Estimated by a model fitted to DFT

We ran ML-predicted HSE06 on Ta on Sn's site next to interstitial Cu in rutile SnO2 in P42/mnm (remark: shallow levels aren't counted) and found that its transition level above valence band (+3/+2) is 1.1 eV.

When the chlorine-iron pair (Cl_O–Fe_Al) in α-Al2O3 is calculated with ML-predicted HSE06 (remark: shallow levels aren't counted), the transition level above valence band (-1/-2) is 7.99 eV.

When the lithium-manganese pair (Li_Al–Mn_Al) in wurtzite AlN is calculated with ML-estimated HSE06 (remark: shallow levels aren't counted), the transition level above valence band (+2/+1) is 0.15 eV.

When Hf on Mo's site next to a vacancy of Mo in 2H-MoS2 in P63/mmc is calculated with surrogate HSE06 (remark: shallow levels aren't counted), the transition level above valence band (-1/-2) is 0.58 eV.

When the phosphorus-tin pair (P_Y–Sn_Y) in cubic Y2O3 is calculated with ML-HSE06 (remark: shallow levels aren't counted), the transition level above valence band (+3/+1) is 3.42 eV.

We ran surrogate HSE06 on the arsenic-yttrium pair (As_N–Y_Ga) in wurtzite GaN in P6_3mc (remark: shallow levels aren't counted) and found that its transition level above valence band (+2/+1) is 0.12 eV.

When the arsenic-tellurium pair (As_Si–Te_C) in 4H-SiC is calculated with estimated HSE06 (remark: shallow levels aren't counted), the transition level above valence band (+3/+1) is 1.55 eV.

When the aluminum-lithium pair (Al_C–Li_i) in diamond (C) is calculated with ML-estimated HSE06 (remark: shallow levels aren't counted), the transition level above valence band (+1/0) is 0.29 eV.

We ran surrogate HSE06 on the arsenic-beryllium pair (As_Si–Be_i) in low quartz (SiO2) (remark: shallow levels aren't counted) and found that its transition level above valence band (+1/-1) is 6.44 eV.

We ran surrogate HSE06 on the lithium-molybdenum pair (Li_Ga–Mo_Ga) in monoclinic Ga2O3 (remark: shallow levels aren't counted) and found that its transition level above valence band (+1/0) is 1.95 eV.

We ran ML-HSE06 on the selenium-chromium pair (Se_O–Cr_i) in bixbyite In2O3 (remark: shallow levels aren't counted) and found that its transition level above valence band (+3/+2) is 1.29 eV.

When the gold-chlorine pair (Au_Si–Cl_i) in diamond cubic Si is calculated with ML-estimated HSE06 (remark: shallow levels aren't counted), the transition level above valence band (+2/+1) is 0.01 eV.

We ran ML-predicted HSE06 on a pair made of the fluorine interstitial and the vanadium interstitial in InGaZnO4 in P2/m (alloy in an ordered configuration) (remark: shallow levels aren't counted) and found that its transition level above valence band (+2/+1) is 2.1 eV.

When the iodine-hydrogen pair (I_N–H_i) in h-BN in P6_3/mmc is calculated with estimated HSE06 (remark: shallow levels aren't counted), the transition level above valence band (+3/+1) is 0.58 eV.

When the phosphorus-tin pair (P_Si–Sn_Si) in β-Si3N4 is calculated with surrogate HSE06 (remark: shallow levels aren't counted), the transition level above valence band (-3/-5) is 5.63 eV.

When the manganese-phosphorus pair (Mn_La–P_O) in hexagonal La2O3 in P-3m1 is calculated with estimated HSE06 (remark: shallow levels aren't counted), the transition level above valence band (0/-1) is 2.94 eV.